Rough figures, taken from calculations and perturbed at random

formula, system, method, remark, result
TiO2, "interstitial Li atom carrying total charge +1, rutile", approximate r2SCAN, "The lowest form's or the saddle's largest moves, in the smaller cell and then in HSE06, add up to over 0.8 Å, so HSE06's value is less sure", rate-limiting migration barrier (along [0 0 1]) 0.21 eV
bixbyite Sc2O3, Zn interstitial carrying total charge +2, approximate HSE06, -, long-range migration barrier (in all three dimensions) 1.01 eV
quartz-type GeO2, Hf_int carrying total charge +4, approximate HSE06, -, energy barrier for diffusion (excluding formation) (along [0 0 1]) 1.25 eV
InGaAs2, "interstitial Be with charge +2, ordered zinc-blende", approximate HSE06, -, long-range migration barrier (within the (0 0 1) plane) 1.08 eV
SiC, "Ge on interstitial sites with charge +4, 3C", approximate HSE06, -, activation energy for migration (in all three dimensions) 4.07 eV
InP, "interstitial Mo atom with charge +1, zinc-blende, unpaired electrons: 5", approximate r2SCAN, The test that the top is a first-order saddle didn't settle, long-range migration barrier (in all three dimensions) 0.93 eV
fcc Pt, Ge_Pt–V_Pt complex, approximate r2SCAN, -, migration energy (in all three dimensions) 0.69 eV
GaSb, "Sn_Ga + V_Ga complex carrying total charge -2, zinc-blende", approximate r2SCAN, -, activation energy for migration (in all three dimensions) 2.07 eV